Cu₂Cd(SO₄)₂·2H₂O in P1̄, (011) face; ML-r²SCAN; ionization potential: 6.39 eV
amorphous C58Si16N26 at 2.565 g/cm³; ML-r2SCAN+rVV10 (remark: a learned potential made the glass); per-atom formation energy: -0.04 eV atom⁻¹
Ca6W7N14 in R-3, (0001) surface; ML-r²SCAN; WF: 2.79 eV
calcium orthovanadate in Cmce, point defect Nd_Ca; an ML model of the study of a defect (r2SCAN, against HSE06's band edges, with one trapped carrier's self-interaction removed) (remark: further charges may be stable); defect formation energy at mid-gap under the most favorable growth conditions: -0.97 eV
Sc₂GeBi₆Te₃S₆O₄ in P1̄; ML-r2SCAN+D4; estimated band gap: 0.75 eV
In₁₂Ga₆Se₁₄S₇ in Pm; ML-r²SCAN (remark: without LO-TO splitting); top zone-centre optical mode: 349 cm-1
Ca₂Mg₆TaNb₃N₁₂ in P6₁, (101̄1) face; ML-r²SCAN; ionization potential: 3.69 eV
TiN(001) on IrO2(101) (rutile structure); ML-r2SCAN+rVV10 (remark: this method failed a lab check); W_sep: 3.00 J m⁻²
Rh2O3(II)-type indium sesquioxide, point defect Ir_In; ML-HSE06 (remark: further charges may be stable); (+1/0) CTL above the VBM: 1.74 eV
YScRh₂Te₂ in Pmn2₁, (101) face; ML-r²SCAN; specific surface energy: 1.06 J m⁻²
Zn₂PdBr₆ in C2/m; ML-r²SCAN (remark: without LO-TO splitting); top zone-centre optical mode: 258 cm-1
La₄CO₃ in P2/c; ML-r²SCAN; bulk modulus B0: 120 GPa